Rough figures, taken from calculations and perturbed at random.

For an In0.5Ga0.5As0.4375P0.5625/In0.125Al0.1875Ga0.6875As heterostructure (substrate: GaAs(001)), approximate HSE06 with spin–orbit coupling gives the electron barrier from the first layer into the second as 0.07 eV.
We report the approximate r2SCAN+rVV10 with HSE06 band edges conduction offset (film less substrate) for a film of Ag2ZnSnS4(110) on Cu2CdSiS4(010) as -1.42 eV.
For the migration barrier (in all three dimensions) for Ni diffusing interstitially in zinc-blende GaP (charge state 0), the approximate HSE06 value is about 0.6 eV.
Approximate dielectric-dependent hybrid with spin–orbit coupling predicts the hole barrier from the first layer into the second for β-Al1.5In0.5O3/β-Ga2O3 on β-Ga2O3(010) (remark: this method failed a lab check: barrier for holes) to be about -0.31 eV.
The migration barrier (along [0 1 0]) obtained with approximate HSE06 for Zn migration by the interstitial mechanism in YF3 (Pnma, orthorhombic, charge 0) is about 0.41 eV.
As for a CdS1−xTex (x = 0.625)/CdSe1−xTex (x = 0.9375) heterostructure (substrate: CdSe0.625Te0.375(001)), the hole barrier from the first layer into the second with approximate HSE06 with spin–orbit coupling comes out at -0.20 eV.
The approximate HSE06 result for the transition level above valence band (-1/-3) of the Mg-vacancy pair (MgIn–VIn) in bixbyite In2O3 is about 2.15 eV.
Estimated hole barrier from the first layer into the second for a SrHfxGe1−xO3 (x = 0.5)/PbZrxTi1−xO3 (x = 0.5) heterostructure (substrate: SrHf0.5Ge0.5O3(001)) (approximate dielectric-dependent hybrid with spin–orbit coupling): -1.37 eV.
This section concerns a Σ5(310) grain boundary in Co with P in hole 1 and B in hole 3, whose segregation energy per defect in approximate r2SCAN (Ansatz) is about -1.86 eV.
For V_{Ti}-mediated Ge_{Ti} diffusion in anatase TiO2 (charge state -4) (remark: The r2SCAN search in 96 sites also met a path whose top is at only about 2.0 eV), the upper bound on the migration barrier (in all three dimensions) at the approximate r²SCAN level of theory is 2.4 eV.
For a GaAs/InxAl1−xP (x = 0.5625) heterostructure (substrate: GaAs(001)), the approximate HSE06 with spin–orbit coupling hole barrier from the first layer into the second is 0.67 eV.
Note on a film of MgSiAs2(110) on Nd2S3(100) (remark: 4f levels left out): conduction offset (film less substrate) with approximate r2SCAN+rVV10 with HSE06 band edges is 1.93 eV.
[approximate r²SCAN] The metastable transition level above valence band (+5/+4) for the C-N pair (CO–NO) in monoclinic HfO2 (remark: the host may rearrange around C_O–N_O(+5); a level of C_O–N_O may be missing) is 2.71 eV.
Density functional theory with approximate HSE06 puts the partition energy (inside In0.5Al0.5As less inside InP) for substitutional Ga on the Al or In site at the In0.5Al0.5As/InP(001) heterointerface (1.43 × 10¹⁴ atoms per square centimeter) at about 0.08 eV.
Modelling an a-Y2Zr2O7/Si3Ge stack (remark: a learned potential made the glass; this method failed its lab check) with approximate r2SCAN with hybrid band edges, one finds that the hole barrier is about 3.3 eV.
The approximate HSE06 result for the metastable transition level below conduction band (+2/+1) of interstitial H next to interstitial H in zinc-blende ZnS (F-43m) is 1.19 eV.
For the 2D heterostructure MoSeS/In2Se3-oct (remark: this method failed a lab check: barrier for holes), approximate r2SCAN+rVV10 with HSE06 band edges gives the hole barrier from the lower sheet into the upper as -1.03 eV.
Checked the approximate HSE06 energy relative to the main interface site (in place of Al, in the second atomic layer of Al0.25Ga0.75As) for Be in place of Al or Ga at the interface of Al0.25Ga0.75As on GaAs(001) (1.56×10¹⁴ per cm²) and got about 0.0 eV.
